Machine-learning estimates, not calculations

According to estimated HSE06, the first-neighbour pair formed by the Ti_C substitutional defect and a single Cl atom replacing C in 4H-SiC has a binding energy (positive if they attract) (Fermi level at the valence band's top) of -0.79 eV.

At the surrogate HSE06 level, the C_Al-Cu_i pair in θ-Al2O3 [C2/m] (remark: shallow levels aren't counted) shows a ε(+4/+3) − E_V of 0.16 eV.

According to surrogate HSE06, the W_Hf substitutional defect adjacent to substitutional Na on the Hf site in monoclinic HfO2 [P21/c] has a binding energy in the neutral charge state of 4.86 eV.